crystal; symmetry; system; method; ionization potential (IP) [eV]
ordered In0.5Al0.5S; C2/c; (001)-oriented surface; ML-r²SCAN+rVV10; 5.43
InGaAsP; R3m; (11-20) surface; ML-r²SCAN; 5.17
potassium cerium yttrium telluride (K2CeYTe4); P2/m; (10-1)-oriented surface; ML-r²SCAN+rVV10; 3.89
BaAlBO4; R3; (0001)-oriented surface; ML-r²SCAN; 4.06